1. trigonal Ba4Eu4Zn2Pd in P-3m1: ML-r²SCAN predicted bandgap 0.0 eV
2. amorphous Ga8Te72Se20: ML-r2SCAN+rVV10 (remark: a learned potential made the glass) per-atom formation energy 0.0 eV atom⁻¹
3. cubic YPd3Se4 (210) in Pm-3n: ML-r2SCAN+rVV10 surface energy per unit area 0.9 J m⁻²
4. orthorhombic Pt2Ga (010) in Pnma: ML-r²SCAN work function Φ 5.0 eV